{"formula": "Si0.66Y0.29B0.05O1.83 glass", "xc": "ML-r²SCAN with HSE06's shift", "remark": "a learned potential made the glass; this method failed a lab check", "predicted Tauc gap [eV]": 6.6}
{"formula": "Ca1 O4 S1", "sg": "Pnma, no. 62", "xc": "ML-r²SCAN", "remark": "without LO-TO splitting", "highest zone-center phonon frequency [cm⁻¹]": 1221}
{"formula": "YSe3 bilayer", "xc": "ML-r²SCAN+rVV10", "remark": "this method failed a lab check", "work of separation [J/m²]": 0.37}
{"formula": "Zr2Ag/zinc oxide (000-1) interface", "xc": "ML-r²SCAN with HSE06 band edges", "remark": "this method failed a lab check", "electron barrier [eV]": -0.1}
{"formula": "β-Al0.5In0.25Ga1.25O3/β-AlGaO3 on β-Al1.25Ga0.75O3(001)", "xc": "an ML model of a dielectric-dependent hybrid + spin-orbit coupling", "remark": "this method failed a lab check", "electron barrier from the first layer into the second [eV]": 0.9}
{"formula": "1L-Bi2Se3 contacted by vanadium disulfide", "xc": "ML-r²SCAN+rVV10 with HSE06 band edges", "remark": "this method failed a lab check", "electron barrier [eV]": 0.1}
{"formula": "AgMgAsS4", "sg": "I-4", "case": "S vacancy", "xc": "ML-DD-RSH-CAM", "remark": "further charges may be stable", "transition level above valence band (+1/0) [eV]": 1.0}
{"formula": "gold(110) contact on BaHfN2(001), lattice match 2", "xc": "ML-r²SCAN+rVV10 with HSE06 band edges", "remark": "this method failed a lab check", "electron barrier [eV]": 1.4}
{"formula": "barium yttrium uranium sulfide Ba3Y8US12", "sg": "Pnma, no. 62", "xc": "ML-HSE06", "predicted band gap [eV]": 0.0}
{"formula": "GdSrRh2Au", "sg": "Imm2", "xc": "ML-r²SCAN", "plasma frequency [eV]": 3.2}
{"formula": "Fe-Co-Ni compound Fe8Co3Ni", "sg": "P-3m1, no. 164", "case": "(10-10) face", "xc": "ML-r²SCAN", "surface energy [J/m²]": 2.7}
{"formula": "strontium calcium tin telluride SrCaSn2Te4", "sg": "P2/m, no. 10", "xc": "ML-r²SCAN+rVV10", "mean electron effective mass [electron masses]": 0.3}